compound & space group & functional & estimated direct-gap volume deformation potential a$_V$ [eV] \\
\hline
ordered SrTe$_{0.8}$Se$_{0.2}$ & Immm & ML-r²SCAN+rVV10 & 2.21 \\
niobium diiodide & C2/m & ML-r²SCAN+U+rVV10 & 0.24 \\
zinc indium gallium selenide Zn$_3$InGaSe$_6$ & Cm & ML-DFT (r2SCAN) & -2.67 \\
RhOF & Pmmn & ML-r²SCAN+U+rVV10 & -0.07 \\
LaSc3S6 & P21/m & ML-DFT (r2SCAN) & 2.54 \\
barium lanthanum silver sulfide BaLaAgS$_3$ & C2/m & ML-r²SCAN+rVV10 & 2.72 \\
strontium calcium oxide Sr$_4$Ca$_2$O$_7$ & P2$_1$/c & ML-r²SCAN+U & -0.85 \\
ordered In$_{1.25}$Ga$_{0.75}$Cl$_3$ & R-3c & ML-r²SCAN+rVV10 & 1.64 \\
Na$_3$VO$_2$S$_2$ & Ima2 & ML-r²SCAN+U & 0.13 \\
manganese scandium vanadium sulfide MnScV$_4$S$_{12}$ & P1 & ML-r²SCAN+U & 0.66 \\
SrScAgS3 & C2/m & ML-r²SCAN+rVV10 & 2.78 \\
Li3NO4 & Pnma & ML-DFT (r2SCAN) & -2.99 \\
Si$_8$GeSe$_4$S$_{11}$ & C2/c & ML-r²SCAN+rVV10 & 1.30 \\
AuYSnSeO$_2$ & Cmcm & ML-DFT (r2SCAN) & 1.24 \\
lead hafnium fluoride PbHfF$_6$ & Cmme & ML-DFT (r2SCAN) & -0.40 \\
V$_2$Co$_2$Ge$_2$O$_{11}$ & P-1 & ML-r²SCAN+U & 1.88 \\
rubidium palladium fluoride Rb$_2$PdF$_6$ & P31c & ML-DFT (r2SCAN) & 0.05 \\
BaMo$_2$O$_2$(AcO$_4$)$_2$ & C2/c & ML-r²SCAN+U & 1.74 \\
CdSbO2F & P21/m & ML-DFT (r2SCAN) & 0.49 \\
Sc2In2Ag2HO6F & P21/m & ML-r²SCAN+rVV10 & -1.41 \\
H$_2$Be$_3$O$_4$ & C2/c & ML-DFT (r2SCAN) & -6.98 \\
Ra$_4$CaMn$_2$MoO$_{12}$ & R3m & ML-r²SCAN+U & -0.09 \\
HgAsO & P3m1 & ML-r²SCAN+rVV10 & 2.86 \\
BaMg$_2$AsN & P4/mmm & ML-DFT (r2SCAN) & -1.11 \\